According to ML-r²SCAN+rVV10, cubic ZnGa$_2$O$_4$(100) on a cation-ordered rock-salt Li$_3$NbO$_4$(100) substrate, lattice match 2 (remark: this method failed a lab check) has a work of separation (WoS) of 1.18 J/m^2. At the ML-r²SCAN+rVV10 level, tetragonal Zr$_2$Si(211) on a trigonal SrMg$_2$Bi$_2$(10$\bar{1}$1) substrate (remark: this method failed a lab check) shows a work of separation (WoS) of 1.34 J/m^2. At the ML-r²SCAN+rVV10 level, hexagonal Re(0001) on a wolframite-type ZnWO$_4$(110) substrate (remark: this method failed a lab check) shows a work of separation (WoS) of 1.68 J/m^2. According to ML-r²SCAN+rVV10, cubic PbTe(110) on a TiSi$_2$(111) [Fddd] substrate (remark: this method failed a lab check) has a work of separation (WoS) of 0.84 J/m^2. At the ML-r²SCAN+rVV10 level, α-Ti$_3$SiC$_2$(0001) on a tetragonal AlGaAs$_2$(112) [zincblende (110)] substrate (remark: this method failed a lab check) shows a work of separation (WoS) of 3.03 J/m^2. At the ML-r²SCAN+rVV10 level, tetragonal Ti$_5$Si$_4$(100) on a cubic La$_2$Hf$_2$O$_7$(110) substrate (remark: this method failed a lab check) shows a work of separation (WoS) of 1.50 J/m^2. According to ML-r²SCAN+rVV10, CuAu-type NbIr(101) on a cubic NaBr(100) substrate (remark: this method failed a lab check) has a work of separation (WoS) of 0.64 J/m^2. According to ML-r²SCAN+rVV10, hexagonal Co(10$\bar{1}$0) on a trigonal CaCd$_2$Sb$_2$(0001) substrate (remark: this method failed a lab check) has a work of separation (WoS) of 1.92 J/m^2. At the ML-r²SCAN+rVV10 level, hexagonal NbSe$_2$(0001) on a NaCl-type LiH(100) substrate, lattice match 2 (remark: this method failed a lab check) shows a work of separation (WoS) of 0.37 J/m^2. At the ML-r²SCAN+rVV10 level, bcc Cr(100) on a cubic ZnTe(110) substrate (remark: this method failed a lab check) shows a work of separation (WoS) of 1.33 J/m^2. According to ML-r²SCAN+rVV10, body-centered cubic Nb(100) on a tetragonal Zr$_2$Si(101) substrate (remark: this method failed a lab check) has a work of separation (WoS) of 3.88 J/m^2. At the ML-r²SCAN+rVV10 level, tetragonal BaO$_2$(001) on an orthorhombic perovskite YScO$_3$(100) substrate (remark: this method failed a lab check) shows a work of separation (WoS) of 0.82 J/m^2.